Output of a DFT surrogate for materials that may not exist:

When amorphous 72.9ZnO–22.9SnO2–4.2Al2O3 (mol%) is calculated with ML-r²SCAN+rVV10 (remark: a learned potential made the glass), the modulus of elasticity in tension is 107 GPa.
We ran ML-DFT-r2SCAN on C6H14N4O2 (space group C2/c, #15) and found that its ion-clamped dielectric constant is 2.48.